To the reader: each result here is what a machine-learned model estimates the named functional would give, not a calculation or measurement. Some random noise has been added.

Property: defect-pair binding energy; system: O at an interstitial site with Be substituting for Si as its nearest neighbour in Si (remark: all defects neutral); estimated HSE06 value: about 1.4 eV.
The estimated r2SCAN dopant segregation energy for Zn at an interstitial site at the junction of Li (bcc) and SiGe(110) (remark: an idealized interface) is -1.5 eV.
Our estimated r2SCAN estimate of the best-site segregation energy (interface minus semiconductor interior) for the Au (fcc)/SiGe(001) heterointerface hosting an extra Cr atom between lattice sites (remark: an idealized interface) is -0.95 eV.
For Bi(0001) on TaN-ended tungsten carbide-type TaN(10-11) with 8.9 B atoms per square nanometre where the two meet (remark: not checked against measurements), we find the estimated r2SCAN relaxed separation work to be about 0.80 J/m2.
With estimated r2SCAN, the energy of segregation (dopant at the optimal interface site minus dopant in the semiconductor) for one S atom in an interstitial position at the SrGe/Si(110) interface (remark: an idealized interface) is -4.6 eV.
The value we adopt for the estimated HSE06 pair binding energy of the La_W substitutional defect immediately neighbouring the W vacancy in monolayer WS2 (remark: all defects neutral) is 1.12 eV.
Note that the estimated HSE06 pair binding strength (energy by which the neutral pair lies below its separate neutral constituents) for substitutional Co on the Mg site paired with the O_i defect at nearest-neighbour distance in MgO is 3.6 eV.
Result for the La_Si substitutional defect and Pt on the Si sublattice in adjacent positions in the silicon lattice, estimated HSE06 level, neutral complex binding energy: 1.20 eV.
In this work, the interstitial binding energy (relative to the existing neutral cluster and a distant neutral interstitial, positive if bound) for the defect in Si made by adding an interstitial Zn atom to a vacancy decorated with two Ga on adjacent substitutional sites at the estimated HSE06 level is 3.8 eV.
